Neural-network predictions for possibly hypothetical materials

ML-r2SCAN predicts that Sn<sub>2</sub>ZnNi<sub>4</sub>Y [R-3m, rhombohedral] has a free-carrier plasma frequency of 4.9 eV.

ML-r2SCAN gives AlPdSr [Pbcm, orthorhombic] a free-carrier plasma frequency of 3.3 eV.

ML-r2SCAN gives Pd5Al2 [Ibam] a free-carrier plasma frequency of 4.7 eV.

ML-r2SCAN predicts that PbAgLu [P-62m, hexagonal] has a free-carrier plasma frequency of 1.8 eV.

ML-r2SCAN gives Sr2Au5Sn2 [C2/m] a free-carrier plasma frequency of 3.9 eV.

ML-r²SCAN, from the Fermi surface gives Ni<sub>5</sub>Ga<sub>3</sub>Zn [P4/mmm, tetragonal] a mean intraband plasma frequency of 5.9 eV.

ML-r2SCAN predicts that AgSr<sub>4</sub> [Pm-3m, cubic] has a free-carrier plasma frequency of 3.1 eV.

ML-r2SCAN gives Zr26TiZn6Fe4Rh [P4mm] a free-carrier plasma frequency of 2.5 eV.

ML-r2SCAN gives Cu<sub>8</sub>Fe<sub>4</sub>Al<sub>3</sub>Zr<sub>3</sub> [I4mm, tetragonal] a free-carrier plasma frequency of 3.1 eV.

ML-r2SCAN gives Chevrel-phase Mo<sub>3</sub>CoS<sub>4</sub> [P-1, triclinic] a free-carrier plasma frequency of 1.1 eV.

ML-r2SCAN predicts that Au<sub>2</sub>Co<sub>3</sub>V<sub>2</sub> [R-3m, rhombohedral] has a free-carrier plasma frequency of 3.0 eV.

ML-r2SCAN predicts that Pd<sub>3</sub>S<sub>8</sub> [R-3, rhombohedral] has a free-carrier plasma frequency of 3.3 eV.

ML-r2SCAN gives RhNi<sub>4</sub>Zr [F-43m, cubic] a free-carrier plasma frequency of 3.1 eV.

ML-r2SCAN gives RuSb [R-3m, rhombohedral] a Drude plasma frequency calculated with r2SCAN of 4.4 eV.

ML-r2SCAN predicts that TbPdSb2 [P4/nmm] has a free-carrier plasma frequency of 4.3 eV.

ML-r2SCAN gives AlPdScY [F-43m, cubic] a free-carrier plasma frequency of 4.5 eV.